Surrogate-model predictions

| Compound | Case | Functional | Remark | Result |
|---|---|---|---|---|
| 4H-SiC | nearest-neighbor pair of a S_C substitution and Cl replacing a Si atom | estimated HSE06 | shallow levels aren't counted | +2/+1 ionization level above the VBM 1.37 eV |
| monoclinic HfO2 | La occupying one Hf site in the first coordination shell of one P atom in place of a host O atom | ML-estimated HSE06 | - | energy gain upon La_Hf(-1) + P_O(+3) → La_Hf–P_O(+2) 1.3 eV |